Approximate values from a learned model for real and hypothetical materials (not simulated directly).

the tetragonal B4BaIr4(130) surface (P4_2/n) was studied in ML-r2SCAN meta-GGA, where its scalar surface stress ½ Tr f (positive if tensile) equals 1.36 N/m.

rhombohedral Mg2Na2Zn15 (R-3m) was studied in ML-r2SCAN meta-GGA, where its total density of states (TDOS) at EF equals 0.275 per eV per atom.

Within ML-r2SCAN meta-GGA, Na3FeN2 (Pmna) is found to have a maximum local moment m_max of 3.06 Bohr magnetons.

Ti5In2Be3 (R-3m) was studied in ML-r2SCAN meta-GGA, where its interband contribution to ε2 at 1 eV equals 31.2.